Values estimated by a neural network for materials that may not exist (not first-principles results)

| Formula | Space group | Theory | Result |
|---|---|---|---|
| ZnAu₂F₈ | No. 14 | ML-r2SCAN meta-GGA | ε∞ 2.80 |
| Co3F8·2H2O | P-1 | ML-r2SCAN+U and HSE06 | ε∞ 2.65 |
| Fr3U2NbF18 | I-4m2 | ML-r2SCAN+U and HSE06 | ε∞ 2.19 |
| Lu₃CrV₄O₁₆ | No. 10 | ML-HSE06, on the structure from r2SCAN+U | optical dielectric constant ε∞ calculated with HSE06 4.18 |
| Rb3CaMo2F11 | P-3 | ML-HSE06 hybrid DFT | ε∞ 2.17 |
| C₁₄H₂₀O₂S | No. 1 | ML-r2SCAN meta-GGA | high-frequency dielectric constant ε∞ (r2SCAN) 2.61 |
| CsV₂AsO₈ | No. 147 | ML-HSE06 hybrid DFT | ε∞ 3.13 |
| Ag₂HgSiO₄ | No. 42 | ML-HSE06 hybrid DFT | ε∞ 4.24 |